Predictions of a model fitted to DFT for possibly hypothetical materials:

| crystal | symmetry | case | theory | remark | acceptor level (0/-1) above E_v [eV] |
|---|---|---|---|---|---|
| PbZnSe2 | P3m1 | zinc-on-selenium antisite (Zn(Se)) | ML-DD-RSH-CAM | further charges may be stable | 1.5 |